film of WS2(0001) on Cu3NbSe4(110) by ML-r2SCAN+rVV10 with HSE06 band edges => valence band offset (WS2 relative to Cu3NbSe4) -0.4 eV
film of AgScSe2(0001) on Ta3N5(001) by ML-r2SCAN+rVV10 with HSE06 band edges => valence band offset (AgScSe2 relative to Ta3N5) 0.7 eV
film of PtS(101) on BaS3(001) by ML-r2SCAN+rVV10 with HSE06 band edges => valence band offset (PtS relative to BaS3) 0.9 eV
P63/mmc MoTe2(0001) on Pnma PbBr2(001) by ML-r2SCAN+rVV10 with HSE06 band edges => valence band offset (MoTe2 relative to PbBr2) 1.7 eV
film of BaZrO3(100) on K2PtCl4(111) by ML-r2SCAN+rVV10 with HSE06 band edges => valence band offset (BaZrO3 relative to K2PtCl4) 0.2 eV
P4/nbm BaAl2Te4(100) on P63/mmc BaAgSb(0001) by ML-r2SCAN+rVV10 with HSE06 band edges => valence band offset (BaAl2Te4 relative to BaAgSb) -2.5 eV
film of Lu2Ti2O7(110) on SiC2N4(111) by ML-r2SCAN+rVV10 with HSE06 band edges => valence band offset (Lu2Ti2O7 relative to SiC2N4) -1.0 eV
film of KLuS2(0001) on InGaO3(0001) by ML-r2SCAN+rVV10 with HSE06 band edges => valence band offset (KLuS2 relative to InGaO3) 3.5 eV
film of NaHoS2(0001) on BeSe(110) by ML-r2SCAN+rVV10 with HSE06 band edges (remark: 4f levels left out) => valence band offset (NaHoS2 relative to BeSe) 2.3 eV
F-43m TbNiSb(110) on Pmn21 Cu2ZnSiS4(010) by ML-r2SCAN+rVV10 with HSE06 band edges (remark: 4f levels left out) => valence band offset (TbNiSb relative to Cu2ZnSiS4) 1.4 eV
film of YTaO4(001) on MgNb2O6(100) by ML-r2SCAN+rVV10 with HSE06 band edges => valence band offset (YTaO4 relative to MgNb2O6) -0.7 eV
film of CuScO2(11-20) on rhombohedral CuAlO2(01-12) by ML-r2SCAN+rVV10 with HSE06 band edges => valence band offset (CuScO2 relative to CuAlO2) 0.1 eV
P2/c ZnWO4(010) on R-3m Bi2Te3(0001) by ML-r2SCAN+rVV10 with HSE06 band edges => valence band offset (ZnWO4 relative to Bi2Te3) -2.5 eV
F-43m LiZnN(110) on I4122 CdSb2(110) by ML-r2SCAN+rVV10 with HSE06 band edges => valence band offset (LiZnN relative to CdSb2) -0.5 eV
I-42d AgInS2(101) on F-43m BN(110) by ML-r2SCAN+rVV10 with HSE06 band edges => valence band offset (AgInS2 relative to BN) 1.6 eV
film of Sr2Nb2O7(010) on CuInS2(110) by ML-r2SCAN+rVV10 with HSE06 band edges => valence band offset (Sr2Nb2O7 relative to CuInS2) -3.0 eV
film of BaZrO3(100) on SrMg2Bi2(0001) by ML-r2SCAN+rVV10 with HSE06 band edges => valence band offset (BaZrO3 relative to SrMg2Bi2) -4.3 eV
film of Al4CO4(010) on BaF2(111) by ML-r2SCAN+rVV10 with HSE06 band edges => valence band offset (Al4CO4 relative to BaF2) 2.6 eV
film of AlGaAs2(001) [zincblende (100)] on MgO(100) by ML-r2SCAN+rVV10 with HSE06 band edges => valence band offset (AlGaAs2 relative to MgO) 2.9 eV
film of SnS(100) on MgCN2(01-12) by ML-r2SCAN+rVV10 with HSE06 band edges => valence band offset (SnS relative to MgCN2) 1.5 eV
film of RbMnF3(100) on tetragonal BaTiO3(210), fit 3 by ML-r2SCAN+rVV10 with HSE06 band edges => valence band offset (RbMnF3 relative to BaTiO3) -0.6 eV
film of InTaO4(110) on BaAu2P4(011) by ML-r2SCAN+rVV10 with HSE06 band edges => valence band offset (InTaO4 relative to BaAu2P4) -3.6 eV
film of In4Se3(010) on SnO2(100) by ML-r2SCAN+rVV10 with HSE06 band edges => valence band offset (In4Se3 relative to SnO2) 3.3 eV
film of ferroelectric orthorhombic ZrO2(110) on FeSe2(001) by ML-r2SCAN+rVV10 with HSE06 band edges => valence band offset (ZrO2 relative to FeSe2) -2.7 eV